However they are worded, all statements below give machine-learned estimates of the named method's results, not calculations or measurements. Some random noise has been added.

Note on Cd(0001) bonded to LaOBr(001) with 1/3 ML of manganese in between (remark: not checked against measurements): relaxed work of separation with ML-predicted DFT-r2SCAN is 0.26 J/m2.
The ML-predicted DFT-r2SCAN functional places the work of separation (relaxed, with the impurity staying on whichever surface gives the lower energy) for Sc₂O₃(110) coated with Bi(0001), with 5.9e14 fluorine atoms per square centimetre at the boundary (remark: not checked against measurements) at 1.1 J/m2.
At the ML-predicted r²SCAN+rVV10 level, the work of separation (relaxed separated slabs minus the joined interface, per unit area, with the impurity on its preferred side) for the Ir(111)/ZnGa₂O₄(001) junction incorporating an amount of chlorine equivalent to 0.81 ML (remark: this method failed a lab check: a work of adhesion's change between two substrates) is 0.6 J/m2.
The entry for Cd(0001) on B-terminated NbB₂(0001) with aluminum at an areal density of 5.2 nm^-2 trapped beneath the film (remark: this method has passed no lab check, and failed one on pairs that react) records the ML-predicted r²SCAN+rVV10 work of separation after relaxation as 2.01 J/m2.
For the Ag(111)/baddeleyite-structured ZrO₂(1̄11) junction incorporating oxygen impurities at 3.8e14 cm⁻² (remark: this method failed a lab check: a work of adhesion's change between two substrates), ML-predicted r²SCAN+rVV10 gives the relaxed separation work (lower of the values for leaving the impurity on the film or on the substrate) as 1.3 J/m2.
